Estimated by a model fitted to DFT

YSb(100)/PtCoO2(11-20) junction | ML-predicted r²SCAN+rVV10 | ideal work of separation (W_sep): 2.37 J m⁻²
Ti5Si3(10-11)/RbLuSe2(0001) junction | ML-predicted r²SCAN+rVV10 (remark: this method failed a lab check: work of separation) | ideal work of separation (W_sep): 0.45 J m⁻²
ZnSnP2(110)/perovskite CaSnO3(001) junction | ML-predicted r²SCAN+rVV10 | ideal work of separation (W_sep): 1.29 J m⁻²
Ir3Si4(100)/Mg(10-11) junction | ML-predicted r²SCAN+rVV10 | ideal work of separation (W_sep): 2.54 J m⁻²
P63/mmc Ti2GaC(0001) on I4/mcm V5Si3(101) | ML-predicted r²SCAN+rVV10 | ideal work of separation (W_sep): 4.34 J m⁻²
Hf3Si2(100)/HfO2(010) [Pbca] junction | ML-predicted r²SCAN+rVV10 (remark: this method failed a lab check: work of separation) | ideal work of separation (W_sep): 2.64 J m⁻²
Mo(110)/HfGe2(010) junction | ML-predicted r²SCAN+rVV10 | ideal work of separation (W_sep): 4.03 J m⁻²
TiGe2(001)/SrS(100) junction | ML-predicted r²SCAN+rVV10 (remark: this method failed a lab check: work of separation) | ideal work of separation (W_sep): 0.78 J m⁻²